Q: What does ML-r2SCAN give for Zr6IrGa2 in #189?
A: The T_D is 313 K.

Q: What does ML-r2SCAN give for ZrGaAl2 in I4/mmm?
A: The T_D is 519 K.

Q: What does ML-r2SCAN give for Cr2V3Si in #194?
A: The T_D is 594 K.

Q: What does ML-r2SCAN give for Rb2KYF6 in Fm-3m?
A: The T_D is 246 K.

Task: estimate the ML-r2SCAN result for Hf3Ti3Mn8In2Co8 in R-3m.
Answer: T_D 402 K

Task: estimate the ML-r2SCAN result for HfOs6Sn6 in #191.
Answer: T_D 313 K

Task: estimate the ML-r2SCAN result for HfSc in Fd-3m.
Answer: T_D 266 K

Task: estimate the ML-r2SCAN result for Ba4Pd3Pt in #25.
Answer: T_D 158 K

Q: What does ML-r2SCAN+rVV10 give for C4Y6S4 in P21/c?
A: The T_D is 449 K.

Task: estimate the ML-r2SCAN result for W2Ge in #140.
Answer: T_D 362 K

Task: estimate the ML-r2SCAN result for Ba3MgAg in #63.
Answer: T_D 132 K

Task: estimate the ML-r2SCAN result for CaMg6Ni6 in Immm.
Answer: T_D 405 K

Task: estimate the ML-r2SCAN result for MoZr2Zn in #123.
Answer: T_D 278 K

Q: What does ML-r2SCAN give for Ag6NbO8 in #225?
A: The T_D is 240 K.

Task: estimate the ML-r2SCAN result for Sc3Al8In4Pd3 in #42.
Answer: T_D 349 K

Q: What does ML-r2SCAN give for Y2Ir3NiPd4 in #121?
A: The T_D is 297 K.